Estimates for ideal, clean interfaces

At the ML-predicted r2SCAN+rVV10 level, the TaSi2(0001)/hexagonal MoTe2(0001) interface (remark: this method failed a lab check: work of separation) shows an ideal work of separation of 0.82 J m⁻². At the ML-predicted r2SCAN+rVV10 level, P6322 Ni3N(0001) on R-3m RbTmO2(10-14) (remark: this method failed a lab check: work of separation) shows an ideal work of separation of 1.29 J m⁻². According to ML-predicted r2SCAN+rVV10, the Ni3Si(100)/TaAs2(10-1) interface has an ideal work of separation of 3.25 J m⁻². According to ML-predicted r2SCAN+rVV10, lithiophosphate-type Li3PO4(010) covered by Ga(010) (remark: this method failed a lab check: a work of adhesion's change between two substrates) has an ideal work of separation of 0.37 J m⁻². According to ML-predicted r2SCAN+rVV10, Fd-3m TiW(111) [bcc (111)] on Fd-3m Ge(111) (remark: this method failed a lab check: work of separation) has an ideal work of separation of 3.81 J m⁻². According to ML-predicted r2SCAN+rVV10, the orthorhombic CsPbBr3(010)/NaBr(100) interface has an ideal work of separation of 0.37 J m⁻². At the ML-predicted r2SCAN+rVV10 level, I-42m V3S(100) on P2/c ZnWO4(010) (remark: this method failed a lab check: work of separation) shows an ideal work of separation of 2.04 J m⁻². According to ML-predicted r2SCAN+rVV10, Pnma Ni2Ge(001) on P63/mmc Mg(10-11) has an ideal work of separation of 2.98 J m⁻². At the ML-predicted r2SCAN+rVV10 level, the cubic TaN(100)/Ta4N5(100) interface shows an ideal work of separation of 2.58 J m⁻². At the ML-predicted r2SCAN+rVV10 level, the SrHg(100)/hexagonal Si3N4(10-10) interface (remark: this method failed a lab check: work of separation) shows an ideal work of separation of 2.54 J m⁻². At the ML-predicted r2SCAN+rVV10 level, I41/amd WB(112) on Pm-3m VRh3(100) shows an ideal work of separation of 5.12 J m⁻². At the ML-predicted r2SCAN+rVV10 level, the BaB2O4(11-20)/Ca2PI(0001) interface shows an ideal work of separation of 0.4 J m⁻². At the ML-predicted r2SCAN+rVV10 level, the ZrIr3(111)/hexagonal NbN(10-10) interface shows an ideal work of separation of 3.06 J m⁻². According to ML-predicted r2SCAN+rVV10, the TaS2(0001)/Ti3AlC(111) interface has an ideal work of separation of 2.73 J m⁻². According to ML-predicted r2SCAN+rVV10, the TaRu(111)/CoPt(100) interface has an ideal work of separation of 5.7 J m⁻². At the ML-predicted r2SCAN+rVV10 level, P63/mmc Cd(0001) on Pa-3 PdSb2(111) shows an ideal work of separation of 1.76 J m⁻². At the ML-predicted r2SCAN+rVV10 level, the YGe(010)/Be(10-11) interface shows an ideal work of separation of 2.31 J m⁻². At the ML-predicted r2SCAN+rVV10 level, the ScSi(001)/NdBO3(101) interface (remark: this method failed a lab check: work of separation) shows an ideal work of separation of 1.04 J m⁻². At the ML-predicted r2SCAN+rVV10 level, P-6m2 TaN(10-10) on P4/mmm TiAl(101) shows an ideal work of separation of 3.08 J m⁻². At the ML-predicted r2SCAN+rVV10 level, the MnIr(110)/CaSe(100) interface (remark: this method failed a lab check: work of separation) shows an ideal work of separation of 1.35 J m⁻². At the ML-predicted r2SCAN+rVV10 level, the BaO(100)/Na3OCl(100) interface shows an ideal work of separation of 0.68 J m⁻². At the ML-predicted r2SCAN+rVV10 level, the Ir2P(111)/Pd3Sn(100) interface shows an ideal work of separation of 3.4 J m⁻². According to ML-predicted r2SCAN+rVV10, Sb(0001) on C-ended Ti3AlC(111) (antiperovskite structure) (remark: this method has passed no lab check, and failed one on pairs that react) has an ideal work of separation of 1.29 J m⁻². According to ML-predicted r2SCAN+rVV10, Ir(001) on PtCoO2(11−20) (delafossite structure) (remark: this method has passed no lab check, and failed one on pairs that react) has an ideal work of separation of 3.06 J m⁻².